# Output of a DFT surrogate for possibly hypothetical materials (not first-principles results)

* hexagonal BN(0001) with an AlB2-type YSi$_{2}$(10$\bar{1}$0) overlayer: ML-r²SCAN+rVV10 with HSE06 band edges (remark: this method failed a lab check) n-type Schottky barrier 2.93 eV
* rhombohedral Bi$_{2}$Se$_{3}$(0001) with a L12 VRh$_{3}$(100) overlayer: ML-r²SCAN+rVV10 with HSE06 band edges (remark: this method failed a lab check) n-type Schottky barrier -0.63 eV
* monoclinic Y$_{2}$MoO$_{6}$(100) with a cubic Cu$_{3}$Au(111) overlayer: ML-r²SCAN+rVV10 with HSE06 band edges (remark: this method failed a lab check) n-type Schottky barrier 0.62 eV
* orthorhombic Al$_{4}$CO$_{4}$(010) with a fcc Ac(100) overlayer: ML-r²SCAN+rVV10 with HSE06 band edges (remark: this method failed a lab check) n-type Schottky barrier 1.15 eV
* trigonal Sm$_{2}$O$_{2}$S(0001) with a 1T-PtTe$_{2}$(0001) overlayer: ML-r²SCAN+rVV10 with HSE06 band edges (remark: this method failed a lab check; 4f levels left out) n-type Schottky barrier 2.48 eV
* rhombohedral GeSb$_{2}$Te$_{4}$(0001) with a cubic CoSi(110) overlayer, coincidence cell 2: ML-r²SCAN+rVV10 with HSE06 band edges (remark: this method failed a lab check) n-type Schottky barrier 0.05 eV
* P63/mmc TaS2(0001) on P-3m1 La2O2S(0001): ML-r²SCAN+rVV10 with HSE06 band edges (remark: this method failed a lab check) n-type Schottky barrier 3.72 eV
* perovskite PrScO$_{3}$(101) with an orthorhombic NbB(001) overlayer: ML-r²SCAN+rVV10 with HSE06 band edges (remark: this method failed a lab check; 4f levels left out) n-type Schottky barrier 2.06 eV
* tetragonal InGaAs$_{2}$(100) [zincblende (110)] with a cubic LaSe(100) overlayer: ML-r²SCAN+rVV10 with HSE06 band edges (remark: this method failed a lab check) n-type Schottky barrier 0.07 eV
* orthorhombic SrGa$_{2}$Te$_{4}$(010) with a fcc Al(100) overlayer: ML-r²SCAN+rVV10 with HSE06 band edges (remark: this method failed a lab check) n-type Schottky barrier 0.12 eV
* benitoite-type BaTiSi$_{3}$O$_{9}$(0001) with a fcc Ag(100) overlayer: ML-r²SCAN+rVV10 with HSE06 band edges (remark: this method failed a lab check) n-type Schottky barrier 1.77 eV
* tetragonal BaTiO$_{3}$(100) with a tetragonal Zr$_{2}$Ni(101) overlayer: ML-r²SCAN+rVV10 with HSE06 band edges (remark: this method failed a lab check) n-type Schottky barrier 0.11 eV
* trigonal Nd$_{2}$O$_{2}$Se(0001) with a fcc Au(111) overlayer: ML-r²SCAN+rVV10 with HSE06 band edges (remark: this method failed a lab check; 4f levels left out) n-type Schottky barrier 2.09 eV
* β-KBiS$_{2}$(10$\bar{1}$4) with a fcc Ag(100) overlayer: ML-r²SCAN+rVV10 with HSE06 band edges (remark: this method failed a lab check) n-type Schottky barrier -0.09 eV
* Fm-3m Cu(100) on R3c BiAlO3(11-20): ML-r²SCAN+rVV10 with HSE06 band edges (remark: this method failed a lab check) n-type Schottky barrier 0.96 eV
* orthorhombic La$_{4}$O$_{4}$Se$_{3}$(010) with a β-WP$_{2}$(111) overlayer: ML-r²SCAN+rVV10 with HSE06 band edges (remark: this method failed a lab check) n-type Schottky barrier 0.84 eV
* rhombohedral NaInSe$_{2}$(10$\bar{1}$4) with a cubic HfN(100) overlayer: ML-r²SCAN+rVV10 with HSE06 band edges (remark: this method failed a lab check) n-type Schottky barrier -0.15 eV
* orthorhombic BiVO$_{4}$(010) with a L12 Ni$_{3}$Si(110) overlayer: ML-r²SCAN+rVV10 with HSE06 band edges (remark: this method failed a lab check) n-type Schottky barrier 0.54 eV
* SrGeNO$_{6}$(11$\bar{2}$2) (P312) with a cubic HfW$_{2}$(100) overlayer: ML-r²SCAN+rVV10 with HSE06 band edges (remark: this method failed a lab check) n-type Schottky barrier 0.45 eV
* I4/mmm NbPd3(001) on Fm-3m SrS(100), fit 2: ML-r²SCAN+rVV10 with HSE06 band edges (remark: this method failed a lab check) n-type Schottky barrier 0.50 eV
* cubic ScN(100) with a tetragonal NbP(001) overlayer: ML-r²SCAN+rVV10 with HSE06 band edges (remark: this method failed a lab check) n-type Schottky barrier 0.07 eV
* trigonal SnSe$_{2}$(0001) with a rhombohedral Pt$_{2}$Te$_{3}$(0001) overlayer: ML-r²SCAN+rVV10 with HSE06 band edges (remark: this method failed a lab check) n-type Schottky barrier 0.11 eV
* P63/mmc Ti(10-10) on I-42d ZnGeAs2(110): ML-r²SCAN+rVV10 with HSE06 band edges (remark: this method failed a lab check) n-type Schottky barrier 0.52 eV
* orthorhombic GeS(100) with a cubic V$_{3}$Sb(100) overlayer: ML-r²SCAN+rVV10 with HSE06 band edges (remark: this method failed a lab check) n-type Schottky barrier 0.86 eV
* P4/mmm CuAu(110) on Pnma GdGaO3(100): ML-r²SCAN+rVV10 with HSE06 band edges (remark: this method failed a lab check; 4f levels left out) n-type Schottky barrier 2.36 eV
* hexagonal CaTa$_{4}$O$_{11}$(11$\bar{2}$0) with a rhombohedral Pd$_{20}$Te$_{7}$(10$\bar{1}$1) overlayer: ML-r²SCAN+rVV10 with HSE06 band edges (remark: this method failed a lab check) n-type Schottky barrier 1.87 eV
* rhombohedral AgInO$_{2}$(11$\bar{2}$0) with a fcc Pb(111) overlayer, coincidence cell 2: ML-r²SCAN+rVV10 with HSE06 band edges (remark: this method failed a lab check) n-type Schottky barrier 0.00 eV
* rhombohedral MgPdF$_{6}$(01$\bar{1}$2) with a hexagonal MoN(10$\bar{1}$0) overlayer: ML-r²SCAN+rVV10 with HSE06 band edges (remark: this method failed a lab check) n-type Schottky barrier 0.89 eV
* ThGeSe$_{4}$(112) (I4$_{1}$/a) with a cubic NiAl(111) overlayer, coincidence cell 2: ML-r²SCAN+rVV10 with HSE06 band edges (remark: this method failed a lab check) n-type Schottky barrier 0.40 eV
* cubic Si(111) with a tetragonal Mo$_{3}$B$_{2}$(201) overlayer: ML-r²SCAN+rVV10 with HSE06 band edges (remark: this method failed a lab check) n-type Schottky barrier 0.49 eV
* I-4 Zr3Te(110) on P-3m1 CaMg2Bi2(0001): ML-r²SCAN+rVV10 with HSE06 band edges (remark: this method failed a lab check) n-type Schottky barrier 0.38 eV
* P-3m1 SiTe2(01-11) on Cmcm CaSO4(010): ML-r²SCAN+rVV10 with HSE06 band edges (remark: this method failed a lab check) n-type Schottky barrier 4.55 eV